| Crystal | Symmetry | Method | Transverse acoustic velocity [km/s] |
|---|---|---|---|
| AgInSnTe4 | Imma | ML-r2SCAN+rVV10 | 1.47 |